Cu5(NH3)4(SN)6 [P2_1/c] by ML-r2SCAN+rVV10 shifted to the HSE06 gap → birefringence at a wavelength of 589 nm 0.6